Estimates for ideal, clean interfaces

ML-r²SCAN+rVV10 predicts that tetragonal BaAu2O4(110)/ε-ZnO2H2(001) has a work of interfacial separation of 1.15 J/m^2.
ML-r²SCAN+rVV10 gives fcc Cu(100)/cubic V3Sn(111) a work of interfacial separation of 3.36 J/m^2.
ML-r²SCAN+rVV10 gives hexagonal NbN(10-11)/tetragonal AlGaAs2(112) [zincblende (110)] (remark: this method failed a lab check: work of separation) a work of interfacial separation of 2.22 J/m^2.
ML-r²SCAN+rVV10 gives Pbcn Rh2S3(001) on Pm-3m CsAu(110) a work of interfacial separation of 0.98 J/m^2.